Estimated by a model fitted to DFT

Fm3̄m scandium antimonide (100) deposited on Pm3̄m HfRu(110) by estimated r²SCAN+rVV10 -> interface separation energy 2.4 J m-2
Pm-3m ScRh3(100) on Pm-3m LaPd3(100) by estimated r²SCAN+rVV10 -> interface separation energy 3.9 J m-2
Pmn21 Cu2MgSiS4(010) on P63mc MgTe(10-10) by estimated r²SCAN+rVV10 -> interface separation energy 0.4 J m-2
Fm3̄m protactinium nitride (100) deposited on P6₃/mmc cobalt(101̄1) by estimated r²SCAN+rVV10 -> interface separation energy 3.8 J m-2
Pnma titanium monosilicide (110) deposited on R3̄m arsenic(0001) by estimated r²SCAN+rVV10 -> interface separation energy 1 J m-2
P2₁2₁2₁ KAs(010) deposited on Pm3̄m barium stannate (110) by estimated r²SCAN+rVV10 -> interface separation energy 0.6 J m-2
P4₂/mnm manganese(II) fluoride (110) deposited on Fm3̄m calcium oxide (100) by estimated r²SCAN+rVV10 -> interface separation energy 1 J m-2
Fm3̄m platinum(100) deposited on Pm3̄m trinickel silicide (100) by estimated r²SCAN+rVV10 -> interface separation energy 5 J m-2
Cmcm zirconium digermanide (010) deposited on Cmc2₁ Bi₂GeO₅(100) by estimated r²SCAN+rVV10 (remark: this method failed a lab check: work of separation) -> interface separation energy 2.7 J m-2
P3̄m1 lanthanum oxyselenide (011̄1) deposited on Cmcm indium(I) bromide (010) by estimated r²SCAN+rVV10 -> interface separation energy 0.4 J m-2
P4/mmm NbRu(111) deposited on Pnma SrCaGe(100) by estimated r²SCAN+rVV10 (remark: this method failed a lab check: work of separation) -> interface separation energy 2 J m-2
Cmc2₁ tungsten diphosphide (021) deposited on Fm3̄m cobalt(111) by estimated r²SCAN+rVV10 -> interface separation energy 3.2 J m-2
P2₁/m titanium trisulfide (101) deposited on Immm K₂PtS₂(001) by estimated r²SCAN+rVV10 -> interface separation energy 0.4 J m-2
Pa3̄ ruthenium disulfide (100) deposited on P4/nmm BaZrN₂(001) by estimated r²SCAN+rVV10 -> interface separation energy 1 J m-2
Fd-3m LaRh2(110) on Immm V3B4(001) by estimated r²SCAN+rVV10 -> interface separation energy 4.2 J m-2
Fm3̄m Co₂MnGa(110) deposited on Pm3̄m strontium titanate (100) by estimated r²SCAN+rVV10 (remark: this method failed a lab check: work of separation) -> interface separation energy 1.9 J m-2
Fm3̄m thorium monoselenide (100) deposited on P6̄m2 tantalum nitride (101̄0) by estimated r²SCAN+rVV10 -> interface separation energy 2.3 J m-2
P2₁2₁2 Pd₇Se₄(010) deposited on R3̄m calcium cyanamide (011̄2) by estimated r²SCAN+rVV10 (remark: this method failed a lab check: work of separation) -> interface separation energy 0.9 J m-2
P4₁2₁2 tellurium dioxide (110) deposited on P3̄m1 praseodymium oxysulfide (011̄1) by estimated r²SCAN+rVV10 -> interface separation energy 0.8 J m-2
Fm3̄m lead sulfide (100) deposited on P2₁/c zirconia(110) by estimated r²SCAN+rVV10 -> interface separation energy 0.9 J m-2
Pnma gadolinium scandate (100) deposited on Ia3̄ lanthanum oxide (110) by estimated r²SCAN+rVV10 -> interface separation energy 1.5 J m-2
I4/mcm pentatungsten trisilicide (100) deposited on P4₂/mcm silver hexafluorotantalate (001) by estimated r²SCAN+rVV10 (remark: this method failed a lab check: work of separation) -> interface separation energy 1.6 J m-2
Fm3̄m hafnium nitride (100) deposited on Fm3̄m yttrium phosphide (100) by estimated r²SCAN+rVV10 -> interface separation energy 1.3 J m-2
P63/mmc Sr(0001) on R-3m As(0001) by estimated r²SCAN+rVV10 -> interface separation energy 1 J m-2
Al₃Sc(111)/TaN-terminated tantalum nitride (101̄1) (tungsten carbide structure) interface by estimated r²SCAN+rVV10 (remark: this method has passed no lab check, and failed one on pairs that react) -> work of interfacial separation per unit area 3 J m-2
Ca(111) on HfGeO4(112) (scheelite structure) by estimated r²SCAN+rVV10 (remark: this method failed a lab check: a work of adhesion's change between two substrates) -> work of interfacial separation per unit area 2.7 J m-2
R-3m MgAl2Se4(0001) on Pnma BaCu2S2(101) by estimated r²SCAN+rVV10 -> interface separation energy 0.2 J m-2
F-43m GaAs(110) on I4/mcm BaTe2(112) by estimated r²SCAN+rVV10 -> interface separation energy 0.6 J m-2
P4/mbm Hf₃Si₂(100) deposited on P6₃/mmc beryllium(0001) by estimated r²SCAN+rVV10 -> interface separation energy 2.9 J m-2
P4/mmm MnPd(110) deposited on Fd3̄m HfW₂(110) by estimated r²SCAN+rVV10 -> interface separation energy 4 J m-2
Pnma palladium monogermanide (101) deposited on I4/mmm lithium cyanamide (100) by estimated r²SCAN+rVV10 (remark: this method failed a lab check: work of separation) -> interface separation energy 0.7 J m-2
Pmmn Cu₃Sn(001) deposited on I4̄ Zr₃Te(110) by estimated r²SCAN+rVV10 -> interface separation energy 3.2 J m-2